These calculated values have been blurred a little, so none is exact

Calculations on the N_O-V_In pair in bixbyite In2O3 with approximate HSE06 yield a binding energy when E_F lies at mid-gap of 5.65 eV.
Calculations on the 1NN complex of the V_La defect with the H_i defect in hexagonal La2O3 with approximate HSE06 (remark: the host may rearrange around v_La–H_i(0); the host may rearrange around v_La(-1)) yield a binding energy (attraction positive) for v_La(-1) + H_i(+1) → v_La–H_i(0) of 0.88 eV.
With approximate HSE06, we obtain for a nearest-neighbor pair of phosphorus in place of one tellurium atom and a Na_Cd substitution in zinc-blende CdTe a fixed-charge binding energy (q = -1) of 0.1 eV.
Calculations on the nearest-neighbour pair of Mn on the Ga sublattice and a single Ca atom replacing Ga in α-GaN with approximate HSE06 yield a complex binding energy, Ca_Ga(0) + Mn_Ga(+1) → Ca_Ga–Mn_Ga(+1) of 1.34 eV.
With approximate HSE06, we obtain for Ga on the Zr site beside Ca replacing a Zr atom in monoclinic ZrO2 [P21/c] (remark: the host may rearrange around Ca_Zr–Ga_Zr(0); the host may rearrange around Ca_Zr(0)) a binding energy for all-neutral constituents of 0.81 eV.
With approximate HSE06, we obtain for C on O's site next to F on O's site in α-Al2O3 (remark: C_O–F_O(-1) has rearranged away from the named sites) a pair binding energy at total charge -1 of 1.52 eV.
With approximate HSE06, we obtain for a complex of an empty O lattice site and N on the O sublattice at nearest-neighbour separation in bixbyite Y2O3 (remark: N_O–v_O(+6) has rearranged away from the named sites; N_O–v_O(+6) may not be converged) a Fermi-level-dependent binding energy at the host's own trapped hole's level of -2.25 eV.
Calculations on one Al atom in place of a host Si atom in the first coordination shell of the Li_i defect in alpha-quartz SiO2 [P3221] with approximate HSE06 yield a binding energy in the neutral charge state of 7.7 eV.
Calculations on a complex of substitutional B on the C sublattice and a V_C vacancy in 3C-SiC with approximate HSE06 yield a binding energy (positive if they attract) (between neutral defects) of 1.84 eV.
With approximate HSE06, we obtain for substitutional Zn on the Ga sublattice next to a H_i interstitial in InGaZnO4 [P2/m] (an ordered alloy) an energy released by the reaction Zn_Ga(0) + H_i(+1) → Zn_Ga–H_i(+1) of -0.08 eV.
With approximate HSE06, we obtain for one Cu atom in an interstitial position adjacent to one Zn atom in place of a host Si atom in diamond cubic Si [Fd-3m] a pair binding energy for a Fermi level at the conduction band's bottom of 1.25 eV.
Calculations on a C_N substitution next to N replacing an O atom in orthorhombic Si2N2O with approximate HSE06 yield a binding energy of the neutral pair of 0.57 eV.
With approximate HSE06, we obtain for the nearest-neighbour pair of the Ti vacancy and a single O vacancy in anatase TiO2 [I41/amd] (remark: the host may rearrange around v_O–v_Ti(+2); a lower state of v_O–v_Ti(+2) may be missing; the host may rearrange around v_Ti(0)) an energy lowering upon pairing, v_O(+2) + v_Ti(0) → v_O–v_Ti(+2) of 0.64 eV.
Calculations on an extra N atom between lattice sites adjacent to the Sn_Hf substitutional defect in monoclinic HfO2 with approximate HSE06 (remark: N_i can rearrange into a lower defect) yield a neutral binding energy of 0.15 eV.
Calculations on substitutional Se on the P site as a nearest neighbour of the H_i defect in zinc-blende InP with approximate HSE06 yield a binding energy with the Fermi level at the valence band's top of -0.37 eV.
Calculations on the Al_Zr-Y_Hf pair in Hf0.5Zr0.5O2 in hafnia's polar orthorhombic form, with Hf and Zr in alternate (001) planes with approximate HSE06 yield a binding energy at E_F = the conduction band's bottom of -0.05 eV.
Calculations on a vacant Ge site beside a Sb atom occupying a Ge site in rutile GeO2 with approximate HSE06 (remark: the host may rearrange around Sb_Ge–v_Ge(0); the host may rearrange around v_Ge(-1); v_Ge can rearrange into a lower defect) yield a binding energy (positive if they attract) (Sb_Ge(+1) + v_Ge(-1) → Sb_Ge–v_Ge(0)) of 1.45 eV.
With approximate HSE06, we obtain for a vacant Ge site next to a F atom at an interstitial site in diamond-cubic Ge a binding energy (positive if they attract) (between neutral defects) of 1.45 eV.
With approximate HSE06, we obtain for the Be_Ga-Ge_Ga complex in β-Ga2O3 a binding energy (positive if they attract) (Fermi level at mid-gap) of 0.41 eV.
Calculations on a nearest-neighbor pair of a H_i interstitial and a vacancy on the Al site in rhombohedral LaAlO3 with approximate HSE06 (remark: the host may rearrange around v_Al–H_i(0)) yield a neutral-state association energy of 5.82 eV.
With approximate HSE06, we obtain for the V_F defect next to a single F vacancy in fluorite CaF2 a binding energy (positive if they attract) (v_F(-1) + v_F(0) → v_F–v_F(-1)) of -0.16 eV.
Calculations on the Si_As-Si_As complex in ZB GaAs with approximate HSE06 yield a binding energy (positive if they attract) (Si_As(-1) + Si_As(-1) + 2 h⁺ → Si_As–Si_As(0)) of 0.35 eV.
Calculations on a nearest-neighbor pair of S on the N site and C in place of one B atom in BN [F-43m] with approximate HSE06 (remark: C_B–S_N(0) can rearrange into a lower defect; C_B–S_N can rearrange into a lower defect) yield a reaction energy gain for C_B(-1) + S_N(+1) → C_B–S_N(0) of 1.48 eV.
With approximate HSE06, we obtain for the H interstitial and a vacancy left by a missing Al atom on neighbouring sites in wurtzite AlN (remark: v_Al can rearrange into a lower defect) a binding energy of the pair in charge state +1 of 2.32 eV.
With approximate HSE06, we obtain for a nearest-neighbor pair of interstitial H and a B_C substitution in diamond (C) a charge-conserving binding energy for B_C(-1) + H_i(-1) → B_C–H_i(-2) of -1.03 eV.
With approximate HSE06, we obtain for Hf on Si's site next to O on N's site in β-Si3N4 [P63/m] (remark: some electrons of Hf_Si(-2) may be the host's own; the host may rearrange around O_N(-1)) a binding energy (attraction positive) for Hf_Si(-2) + O_N(-1) → Hf_Si–O_N(-3) of 1.89 eV.
Calculations on a H_i interstitial next to an O interstitial in SiGe, ordered as zinc blende (the real alloy is random) with approximate HSE06 yield a charge-conserving binding energy for H_i(-1) + O_i(0) → H_i–O_i(-1) of 0.61 eV.
With approximate HSE06, we obtain for the 1NN complex of one Na atom in place of a host Mg atom with a vacancy on the O sublattice in B1 MgO a complex binding energy, Na_Mg(-1) + v_O(+1) → Na_Mg–v_O(0) of 0.59 eV.
Calculations on Sc on Ce's site next to a vacancy of O in ceria (CeO2) [Fm-3m] with approximate HSE06 yield a binding energy for Sc_Ce(-1) + v_O(+2) → Sc_Ce–v_O(+1) of 1.27 eV.
Calculations on an aluminum vacancy paired with interstitial hydrogen in B3 AlAs with approximate HSE06 (remark: v_Al–H_i can rearrange into a lower defect; v_Al can rearrange into a lower defect) yield a charge-neutral pair binding energy of 3.27 eV.
Calculations on the 1NN complex of Nb occupying one Sn site with one Al atom in place of a host Sn atom in rutile SnO2 with approximate HSE06 yield a reaction energy gain for Al_Sn(0) + Nb_Sn(+1) → Al_Sn–Nb_Sn(+1) of 0.3 eV.